1. C24H12B2N4In4 in P-1: ML-r²SCAN+rVV10 effective hole mass 2.20 m_e
2. Cs4 O6 Sn1 Ti1 in P-1: ML-r2SCAN effective hole mass 12.8 m_e
3. Ag4 As2 Mn1 S6 in P21/c: ML-r2SCAN effective hole mass 2.58 m_e
4. Rb2KInF6 in P21/c: ML-r2SCAN effective hole mass 23.0 m_e
5. K2 Li2 S4 Th1 in C2/m: ML-r2SCAN effective hole mass 1.95 m_e
6. K3TaTe2Se2 in Fmm2: ML-r²SCAN+rVV10 effective hole mass 0.89 m_e
7. Sn2SeS in P-4m2: ML-r2SCAN effective hole mass 0.34 m_e
8. Cl2 F2 K1 Rb1 in I4mm: ML-r2SCAN effective hole mass 4.1 m_e
9. GeYAlS4 in P21/m: ML-r²SCAN+rVV10 effective hole mass 0.97 m_e
10. Ca1 H12 O12 P6 Sn1 in R-3: ML-r²SCAN+rVV10 effective hole mass 5.7 m_e
11. As1 Br20 Mg10 P3 Tl12 in P-1: ML-r²SCAN+rVV10 effective hole mass 1.08 m_e
12. LiFe(SO4)2 in R-3m: ML-r2SCAN effective hole mass 3.3 m_e
13. Bi1 Fr2 I6 Na1 in Fm-3m: ML-r²SCAN+rVV10 effective hole mass 1.52 m_e
14. Ag2 Ba1 Te2 in Pnma: ML-r²SCAN+rVV10 effective hole mass 0.49 m_e
15. Al2 As2 Fr1 O7 Rb1 in Imm2: ML-r2SCAN effective hole mass 4.4 m_e
16. Al2 Mg1 O6 Sn1 in R3: ML-r2SCAN effective hole mass 4.0 m_e
17. La2 O6 Rb1 Sb1 in P-1: ML-r2SCAN effective hole mass 6.2 m_e
18. Al21 Cu1 S32 in P-4m2: ML-r²SCAN+rVV10 effective hole mass 2.92 m_e
19. Ag5 Br16 Cd2 Ge2 Na3 in P-1: ML-r²SCAN+rVV10 effective hole mass 1.49 m_e
20. C2 In1 O6 Rb1 in R-3: ML-r2SCAN effective hole mass 6.3 m_e
21. As2 Au3 K1 Sb4 Se2 in P-1: ML-r²SCAN+rVV10 effective hole mass 0.55 m_e
22. Ac1 Cl1 F5 I1 Pb2 in C2: ML-r²SCAN+rVV10 effective hole mass 1.33 m_e
23. Ca1 Cd1 S1 Se1 in P21/c: ML-HSE06 with spin-orbit coupling where it matters, averaged at 300 K, over all directions average effective mass of holes with the HSE06 hybrid functional 0.81 m_e
24. Ca2V2O7 in P-1: ML-r2SCAN effective hole mass 8.9 m_e
25. Li1 Pa1 S4 Tl2 in P2/m: ML-r²SCAN+rVV10 effective hole mass 0.62 m_e
26. Sr3InRhO6 in Cmm2: ML-r2SCAN effective hole mass 4.4 m_e
27. B1 Fe1 O9 P2 Ra1 in P-1: ML-r²SCAN+U effective hole mass 9.2 m_e
28. As1 H1 O3 in P21/c, carriers: holes: ML-HSE06 with spin-orbit coupling where it matters, averaged at 300 K, over all directions average effective mass of holes with the HSE06 hybrid functional 7.4 m_e
29. Ba1 S3 Sn1 in R-3m: ML-r2SCAN effective hole mass 0.94 m_e
30. Cs1 Fe2 O16 Rb1 Te4 in C2: ML-r²SCAN+U effective hole mass 7.1 m_e
31. As1 B1 O4 in P21/m: ML-r²SCAN+rVV10 effective hole mass 3.6 m_e
32. Ag1 Fe1 O6 Si2 in C2/c: ML-r²SCAN+U effective hole mass 8.2 m_e